Surrogate-model predictions

{"formula": "YPt2(111)/HfRu(111)", "xc": "surrogate r2SCAN+rVV10", "work of separation per unit area [J m⁻²]": 3.82}
{"formula": "TiSe(10-10)/LiB3O5(100)", "xc": "surrogate r2SCAN+rVV10", "remark": "this method failed a lab check: work of separation", "work of separation per unit area [J m⁻²]": 0.56}
{"formula": "In(001)/ZrSi2(001)", "xc": "surrogate r2SCAN+rVV10", "work of separation per unit area [J m⁻²]": 1.47}
{"formula": "ZrW2(110)/TiW(100) [bcc (100)]", "xc": "surrogate r2SCAN+rVV10", "work of separation per unit area [J m⁻²]": 5.04}
{"formula": "LaRu2(100)/SrMg(100)", "xc": "surrogate r2SCAN+rVV10", "work of separation per unit area [J m⁻²]": 2.36}
{"formula": "YbSi2(10-11)/KMgH3(110)", "xc": "surrogate r2SCAN+rVV10", "remark": "this method failed a lab check: work of separation", "work of separation per unit area [J m⁻²]": 1.06}
{"formula": "P213 CoSi(100) on P63/mmc NbSe2(0001)", "xc": "surrogate r2SCAN+rVV10", "work of separation per unit area [J m⁻²]": 1.35}
{"formula": "MgAg(110)/YCuS2(100)", "xc": "surrogate r2SCAN+rVV10", "remark": "this method failed a lab check: work of separation", "work of separation per unit area [J m⁻²]": 0.82}
{"formula": "P3121 IrGe4(10-11) on Fm-3m YH2(111)", "xc": "surrogate r2SCAN+rVV10", "work of separation per unit area [J m⁻²]": 1.87}
{"formula": "Ru(0001)/Na(111)", "xc": "surrogate r2SCAN+rVV10", "work of separation per unit area [J m⁻²]": 1.62}
{"formula": "CuPd(110)/LaInO3(010)", "xc": "surrogate r2SCAN+rVV10", "remark": "this method failed a lab check: a work of adhesion's change between two substrates", "interface separation energy [J m⁻²]": 1.95}
{"formula": "IrO2(110)/AuZn(111)", "xc": "surrogate r2SCAN+rVV10", "work of separation per unit area [J m⁻²]": 2.28}
{"formula": "Cu(111)/SnO2-terminated BaSnO3(001)", "xc": "surrogate r2SCAN+rVV10", "remark": "this method failed a lab check: a work of adhesion's change between two substrates", "interface separation energy [J m⁻²]": 1.54}
{"formula": "NiAl(110)/Gd2BiO2(101)", "xc": "surrogate r2SCAN+rVV10", "work of separation per unit area [J m⁻²]": 1.23}
{"formula": "Fm-3m Th(100) on P-6m2 TaN(10-11)", "xc": "surrogate r2SCAN+rVV10", "work of separation per unit area [J m⁻²]": 3.1}
{"formula": "Nb3Au(110)/WN(0001)", "xc": "surrogate r2SCAN+rVV10", "work of separation per unit area [J m⁻²]": 5.86}